Properties predicted by machine learning for materials that may not exist (not first-principles results)

* PdSr2O4 (space group Pbam), oxygen self-interstitial (O_i): ML-DD-RSH-CAM (remark: further charges may be stable) acceptor ionization energy (0/1−) 2.2 eV
* ordered Ba1.5Sr1.5SbN (space group P6_3/mmc), carbon at the antimony position (C_Sb): ML-r2SCAN+rVV10 with HSE06 band edges (remark: further charges may be stable) acceptor ionization energy (0/1−) 0.8 eV
* CuHg2GaS4 (space group I-4), Li on Hg's site: ML-HSE06 (remark: further charges may be stable) acceptor ionization energy (0/1−) 0.0 eV
* MgGe2O5 (space group P-1), nickel at the germanium position (Ni_Ge): ML-r2SCAN with HSE06 band edges (remark: further charges may be stable) acceptor ionization energy (0/1−) 2.1 eV
* TaOI2 (space group C2/m), tantalum vacancy defect (v_Ta): ML-HSE06 (remark: further charges may be stable) acceptor ionization energy (0/1−) 0.7 eV
* LuTaO4 (space group P2/c), interstitial Ta: ML-r2SCAN with HSE06 band edges (remark: further charges may be stable) acceptor ionization energy (0/1−) 4.7 eV
* Ta2Ca2O7 (space group C2/m), tungsten at the tantalum position (W_Ta): ML-DD-RSH-CAM (remark: further charges may be stable) acceptor ionization energy (0/1−) 6.7 eV
* SnBa5Te6 (space group C2/m), chromium at the tin position (Cr_Sn): ML-r2SCAN+rVV10 with HSE06 band edges (remark: further charges may be stable) acceptor ionization energy (0/1−) 1.6 eV
* SrCu6Ge5S14 (space group Cm), Cu on Ge's site: ML-r2SCAN with HSE06 band edges (remark: further charges may be stable) acceptor ionization energy (0/1−) 0.6 eV
* GaSr3N3 (space group P6_3/m), samarium at the strontium position (Sm_Sr): ML-r2SCAN with HSE06 band edges (remark: further charges may be stable; 4f levels left out) acceptor ionization energy (0/1−) 1.8 eV
* V2O9Se2 (space group P2_1/c), zirconium at the vanadium position (Zr_V): ML-HSE06 (remark: further charges may be stable) acceptor ionization energy (0/1−) 1.2 eV
* YBa2SbO6 (space group Fm-3m), lithium at the barium position (Li_Ba): ML-r2SCAN with HSE06 band edges (remark: further charges may be stable) acceptor ionization energy (0/1−) 0.8 eV